Machine-learning estimates, not calculations

| Formula | Theory | Remark | Result |
|---|---|---|---|
| Ta₂GaC (0001) deposited on SnF₃ (111) | ML-r2SCAN+rVV10 | this method failed a lab check: work of separation | work of interfacial separation 1.6 J m-2 |
| Sc₅Ge₃ (101̄0) deposited on CaZrO₃ (001) | ML-r2SCAN+rVV10 | this method failed a lab check: work of separation | work of interfacial separation 2.16 J m-2 |
| CoAl(110) on LaScO3(010) (orthorhombic perovskite structure) | ML-r2SCAN+rVV10 | this method failed a lab check: a work of adhesion's change between two substrates | work of separation (WoS) 1.38 J m-2 |
| Mo (110) deposited on KZnF₃ (110) | ML-r2SCAN+rVV10 | this method failed a lab check: work of separation | work of interfacial separation 1.3 J m-2 |
| MnPd (110) deposited on Ta (111) | ML-r2SCAN+rVV10 | - | work of interfacial separation 3.92 J m-2 |
| V₃B₄ (110) deposited on Mo₃B₂ (110) | ML-r2SCAN+rVV10 | - | work of interfacial separation 5.54 J m-2 |
| Pm-3m HoHg(111) on P63/mmc AlTi4N3(0001) | ML-r2SCAN+rVV10 | - | work of interfacial separation 3.14 J m-2 |
| interface between La (111) and HfSiO₄ (101) | ML-r2SCAN+rVV10 | this method failed a lab check: a work of adhesion's change between two substrates | work of separation (WoS) 1.89 J m-2 |